compound  space group  system  theory  remark  result
interface of AlxGa1−xAs (x = 0.1875) with AlAs0.6875P0.1875Sb0.125 on a (001) GaAs substrate  -  -  ML-HSE06+SOC  this method failed a lab check  conduction band step from the first layer to the second layer -0.13 eV
interface of NaTaxSb1−xO3 (x = 0.25) with CaHfO3 on a (001) Ca0.5Pb0.5SnO3 substrate  -  -  an ML model of a dielectric-dependent hybrid+SOC  this method failed a lab check  conduction band step from the first layer to the second layer 3.10 eV
Ca3Ta2O8 (calcium tantalum oxide)  C2/c  -  ML-DFT (r2SCAN)  -  optical dielectric constant 3.58
LaSc3Si4O12(010) surface  C2/c  from the bulk band edges  ML-hybrid DFT (HSE06)  -  ionization potential 5.84 eV
interface of InxGa1−xAs (x = 0.875) with In0.5Al0.4375Ga0.0625As0.875Sb0.125 on a (001) InP substrate  -  -  ML-HSE06+SOC  this method failed a lab check  valence band step from the second layer to the first layer 0.14 eV
cubic Ir (111) contact to orthorhombic Sn2S3 (001)  -  -  ML-r2SCAN+rVV10 with HSE06 band edges  this method failed a lab check  barrier height Φ_Bn 0.60 eV
MgCd8SeS8(2-1-12) surface  P-31m  -  ML-DFT (r2SCAN)  -  E_surf 0.42 J/m^2
Sc4AuIn3 intermetallic  P4/mmm  -  ML-DFT (r2SCAN)  -  B_0 80 GPa
RaSrMnTe2Se  Pnma  -  ML-hybrid DFT (HSE06)  -  predicted band gap E_g 2.23 eV
Li2GaAl3Te4N2  P-1  -  ML-r2SCAN+rVV10  -  modulus of rigidity 23.8 GPa
B8MoS3O24  Pmn21  -  ML-r2SCAN+U  -  B_0 28.0 GPa
Cd on AlGaN2(0001)  -  -  ML-r2SCAN with HSE06 band edges  this method failed a lab check  barrier height Φ_Bn 1.44 eV
body-centered cubic Ta (110)/hexagonal WS2 (0001)  -  -  ML-r2SCAN+rVV10  this method failed a lab check  work of separation (WoS) 1.64 J/m^2
CuCd2InSe4 (copper cadmium indium selenide)  I-42m  -  ML-DFT (r2SCAN)  -  r2SCAN electronic dielectric constant 8.8
1L PdSe2 on a NiAl (110) electrode  -  -  ML-r2SCAN+rVV10  -  unrelaxed work of separation W_sep 2.63 J/m^2
Sr6Te3SeS2  C2/m  -  ML-r2SCAN+rVV10  -  modulus of rigidity 28.2 GPa